These calculated values have been blurred a little, so none is exact

α-Al2O3 (space group R-3c, no. 167), vacancy–vacancy complex (V_O–V_O); approximate HSE; transition level above valence band (+2/+1): 3.69 eV
HfZrO4 (space group Pc, no. 7), N–Y complex (N_O–Y_Zr), chemically ordered alloy; approximate HSE; transition level above valence band (0/-2): 2.06 eV